Rough figures, taken from calculations and perturbed at random.

For reference, the approximate r²SCAN max. E<sub>TS</sub> over solute jumps for migration of the Sc<sub>Al</sub>–V<sub>Al</sub> pair in zinc-blende aluminium arsenide (triply negative) is about 0.5 eV.
Approximate r²SCAN | migration of the Si<sub>Al</sub>–V<sub>Al</sub> pair in fcc aluminium | max. E<sub>TS</sub> over solute jumps | about 0.2 eV
According to approximate HSE, the max. E<sub>TS</sub> over solute jumps for the Zn–vacancy pair moving on the B sublattice in cubic BN (F-43m, zinc-blende, q=-4) (remark: The guest and the vacancy have formal charges of one sign, so they may repel, and be kept together only by the definition) equals about 1.01 eV.
For migration of the Ga<sub>Sn</sub>–V<sub>Sn</sub> pair in rutile tin(IV) oxide (net charge -5) (remark: r2SCAN's barrier changed by -0.32 eV from the smaller supercell to the larger, so it may not be converged in the cell's size; The guest and the vacancy have formal charges of one sign, so they may repel, and be kept together only by the definition), the max. E<sub>TS</sub> over solute jumps at the approximate r²SCAN level of theory is about 1.89 eV.
As for Al migration by the vacancy mechanism in TiO2 (P42/mnm, rutile, on Ti's site, paired with a vacancy of Ti, charge -5) (remark: The guest and the vacancy have formal charges of one sign, so they may repel, and be kept together only by the definition), the max. E<sub>TS</sub> over solute jumps with approximate r²SCAN comes out at 1.78 eV.
For the max. E<sub>TS</sub> over solute jumps for migration of the Ge<sub>Pt</sub>–V<sub>Pt</sub> pair in fcc platinum, the approximate r²SCAN value is 0.19 eV.
The approximate r²SCAN max. E<sub>TS</sub> over solute jumps for migration of the Co<sub>Rh</sub>–V<sub>Rh</sub> pair in fcc elemental rhodium is about 1.21 eV.
For migration of the Zr<sub>Y</sub>–V<sub>Y</sub> pair in rhombohedral yttrium oxide fluoride (doubly negative) (remark: In r2SCAN the search met a form with two or more host atoms on other elements' sites, 3.0 eV under the path's top), approximate HSE gives the max. E<sub>TS</sub> over solute jumps as about 2.96 eV.
For reference, the approximate r²SCAN max. E<sub>TS</sub> over solute jumps for migration of the Ta<sub>Co</sub>–V<sub>Co</sub> pair in hcp cobalt metal is about 0.24 eV.
We consider Ru migration by the vacancy mechanism in Nb (Im-3m, bcc, on Nb's site, paired with a vacancy of Nb), for which the approximate r²SCAN max. E<sub>TS</sub> over solute jumps is about 1.78 eV.
What does approximate HSE give for the max. E<sub>TS</sub> over solute jumps of migration of the Ga<sub>Al</sub>–V<sub>Al</sub> pair in zinc-blende aluminium arsenide (triply negative)? 2.0 eV.
The approximate r²SCAN functional places the max. E<sub>TS</sub> over solute jumps for migration of the Nb<sub>Rh</sub>–V<sub>Rh</sub> pair in fcc elemental rhodium at about 1.9 eV.
Question: For migration of the Cl<sub>O</sub>–V<sub>O</sub> pair in bixbyite scandium sesquioxide (triply positive), what is the max. E<sub>TS</sub> over solute jumps in approximate HSE? Answer: about 2.2 eV.
The max. E<sub>TS</sub> over solute jumps that approximate HSE assigns to migration of the B<sub>Si</sub>–V<sub>Si</sub> pair in 4H-carborundum (doubly negative, unpaired electrons: 3) is about 3.28 eV.
Turning to migration of the Be<sub>In</sub>–V<sub>In</sub> pair in zinc-blende indium monophosphide (net charge -4) (remark: The guest and the vacancy have formal charges of one sign, so they may repel, and be kept together only by the definition), the approximate r²SCAN max. E<sub>TS</sub> over solute jumps amounts to 1.86 eV.
